Values estimated by a neural network for real and hypothetical materials (not simulated directly):

## Ge16IrPd12Ru3 (space group I4/mmm)
ML-r2SCAN results
daylight through a 10 nm film: 21.3 %

## ZnNbTa2 (space group P4/mmm)
ML-r2SCAN results
daylight through a 10 nm film: 18.6 %

## Bi2CrU4Sc4N9 (space group Amm2)
ML-r2SCAN+rVV10 results
daylight through a 10 nm film: 39.1 %

## Co2GaIn2Al2 (space group P2/m)
ML-r2SCAN results
daylight through a 10 nm film: 20.0 %

## Cr4MgS8 (space group R3m)
ML-r2SCAN results
daylight through a 10 nm film: 56.2 %

## IrY4C2 (space group Cmcm)
ML-r2SCAN results
daylight through a 10 nm film: 30.1 %

## SnGa2Lu (space group P4/mmm)
ML-r2SCAN results
daylight through a 10 nm film: 14.5 %

## Zr2SeSc3 (space group R-3m)
ML-r2SCAN results
daylight through a 10 nm film: 25.4 %

## Zr3Sb (space group I-4)
ML-r2SCAN+rVV10 results
daylight through a 10 nm film: 24.7 %

## Rh4Pd4Ga3Mg6Ca2 (space group Pm)
ML-r2SCAN results
daylight through a 10 nm film: 29.7 %

## Th3SiBi2 (space group P-3m1)
ML-r2SCAN results
daylight through a 10 nm film: 28.0 %

## Zn2BaSc (space group Cmcm)
ML-r2SCAN results
daylight through a 10 nm film: 33.0 %

## In2PdSrSi2 (space group P-3m1)
ML-r2SCAN results
daylight through a 10 nm film: 21.9 %

## Ag2Zr2N3 (space group Cmm2)
ML-r2SCAN results
daylight through a 10 nm film: 50.6 %

## ZnPdSc3 (space group P2_1/m)
ML-r2SCAN results
daylight through a 10 nm film: 35.1 %

## ZnBa2H3 (space group Fmmm)
ML-r2SCAN results
daylight through a 10 nm film: 75.3 %

## BeW2 (space group I4/mcm)
ML-r2SCAN results
daylight through a 10 nm film: 18.3 %

## Ba14Mg9InN8 (space group R-3m)
ML-r2SCAN results
daylight through a 10 nm film: 47.9 %

## Ir2TbB2 (space group Fddd)
ML-r2SCAN results
daylight through a 10 nm film: 36.9 %

## Ag6ZnGa5 (space group C2/m)
ML-r2SCAN results
daylight through a 10 nm film: 20.9 %

## Au2Sc (space group Cmcm)
ML-r2SCAN results
daylight through a 10 nm film: 25.1 %

## GeGa4Pd5 (space group P4/mmm)
ML-r2SCAN results
daylight through a 10 nm film: 34.0 %

## IrFe3Mg9Hf15 (space group P4/mmm)
ML-r2SCAN results
daylight through a 10 nm film: 21.2 %

## CaTiGe2 (space group Immm)
ML-r2SCAN results
daylight through a 10 nm film: 26.6 %

## NdRuTl (space group P63/mmc)
ML-r2SCAN results
daylight through a 10 nm film: 21.0 %

## In2SbSe5 (space group Pm)
ML-r2SCAN+rVV10 results
daylight through a 10 nm film: 49.7 %

## Sn15Ni3Cu2Ca10 (space group Cm)
ML-r2SCAN results
daylight through a 10 nm film: 26.5 %

## GaAg2PdY4 (space group R-3m)
ML-r2SCAN results
daylight through a 10 nm film: 41.5 %

## RhAlSrP2 (space group I-4m2)
ML-r2SCAN results
daylight through a 10 nm film: 45.5 %

## Sn2GaSc4Te5 (space group C2/m)
ML-r2SCAN+rVV10 results
daylight through a 10 nm film: 27.5 %

## Co3Zn (space group P6_3/mmc)
ML-r2SCAN results
daylight through a 10 nm film: 20.0 %

## TaSm2S (space group Cmcm)
ML-r2SCAN+rVV10 results
daylight through a 10 nm film: 30.1 %